strontium sulfide (100)/tungsten disulfide (0001) heterojunction / ML-r2SCAN+rVV10 with HSE06 band edges / VBO (SrS relative to WS2): 0.1 eV
ScMg3Al2 (space group Cmmm, no. 65) / ML-DFT-r2SCAN / incompressibility: 60 GPa
Os4Si5 (space group P-4c2, no. 116), (201) slab, from the bulk band edges / ML-DFT-r2SCAN / IP: 4.9 eV
MgMoN2 (10-10)/strontium bismuth tantalate (100) heterojunction / ML-r2SCAN+rVV10 with HSE06 band edges / VBO (MgMoN2 relative to SrBi2Ta2O9): 3.5 eV